Rough figures, taken from calculations and perturbed at random

approximate HSE06 run on α-Al2O3 in R-3c, Cl on O's site next to Zr on Al's site finished: binding energy of the 0 complex = 0.8 eV
approximate HSE06 run on 4H-SiC, B on Si's site next to interstitial C finished: binding energy (positive if they attract) (between neutral defects) = 4.28 eV
approximate HSE06 run on HfZrO4 in Pc, complex of an Al atom occupying a Hf site and a C atom occupying an O site, an ordered alloy (remark: the host may rearrange around C_O(+4)) finished: complex binding energy, Al_Hf(-1) + C_O(+4) → Al_Hf–C_O(+3) = 2.94 eV
approximate HSE06 run on monoclinic ZrO2, Ge_Zr-O_i pair finished: CBM-referenced depth of ε(+1/0) = 3.73 eV
approximate r2SCAN run on GaN in P63mc, vacancy-mediated titanium diffusion, wurtzite, on Ga's site, paired with a vacancy of Ga, charge -2 finished: activation energy for migration (within the (0 0 1) plane) = 2.14 eV
approximate HSE06 run on polar orthorhombic HfO2 in Pca21, Si on Hf's site next to Y on Hf's site finished: binding energy of the neutral pair = 1.21 eV
approximate HSE06 run on β-Ga2O3, C_O-Fe_Ga complex finished: ε(-1/-2) − E_V = 3.92 eV
approximate HSE06 run on zinc-blende GaAs, missing As atom beside Si at a Ga site (remark: Si_Ga–v_As can rearrange into a lower defect; v_As can rearrange into a lower defect) finished: fixed-charge binding energy for Si_Ga(+1) + v_As(+1) → Si_Ga–v_As(+2) = -0.09 eV
approximate r2SCAN run on zinc-blende ZnS, N in interstitial configuration carrying total charge +1, unpaired electrons: 2 (remark: If the spin changes on the way, to 0 unpaired electrons, the barrier in r2SCAN could be as low as 1.32 eV; If the spin changes on the way, to 0 unpaired electrons, the barrier in HSE06 could be as low as 1.35 eV; In r2SCAN, in the smaller cell, this record's own spin lies at only 1.59 eV at the highest saddle of the path with 0 unpaired electrons) finished: energy barrier for diffusion (excluding formation) (in all three dimensions) = 1.74 eV
approximate HSE06 run on alpha-quartz SiO2 in P3221, nearest-neighbour pair of an extra H atom between lattice sites and S on the O sublattice (remark: the host may rearrange around S_O–H_i(+2)) finished: reaction energy gain for S_O(+1) + H_i(+1) → S_O–H_i(+2) = -1.06 eV
approximate HSE06 run on wurtzite AlN, Y on Al's site next to a vacancy of Al (remark: Y_Al–v_Al(+1) can rearrange into a lower defect; Y_Al–v_Al can rearrange into a lower defect; the host may rearrange around Y_Al–v_Al(+1)) finished: +1/0 level relative to the VBM = 0.92 eV
approximate HSE06 run on diamond cubic Si in Fd-3m, Zn on the Si sublattice as a nearest neighbour of Ge occupying one Si site finished: defect-pair binding energy for Ge_Si(0) + Zn_Si(0) → Ge_Si–Zn_Si(0) = 0.44 eV
approximate HSE06 run on rhombohedral LaAlO3, 1NN complex of a single Ca atom replacing La with an interstitial H atom finished: E(0/-2) − E_VBM = 4.25 eV